| Formula | Space group | Method | Remark | Result |
|---|---|---|---|---|
| Ra4NbCu7S10 | Pmmn | ML-DFT (r2SCAN) | - | effective mass of holes 1.92 m_0 |
| melt-quenched amorphous 60.9La2O3·26.1SiO2·13Ta2O5 | - | ML-r2SCAN with HSE06's shift | a learned potential made the glass; this method failed a lab check | predicted optical gap E_opt from Tauc extrapolation 5.25 eV |
| Sb4O7 | P-1 | ML-r2SCAN+rVV10 | - | average lattice thermal conductivity κ_L at room temperature without isotope scattering (Boltzmann transport equation, r2SCAN) 2.19 W/(m K) |
| rhombohedral RbYS2(10-14) with a trigonal AlPO4(0001) overlayer | - | ML-r2SCAN+rVV10 with HSE06 band edges | - | barrier height for holes going from AlPO4 to RbYS2 -2.93 eV |